The room-temperature ML-estimated lattice constant c for Cl₄CsYb (I4₁/a, #88) is approximately 17.8 angstroms.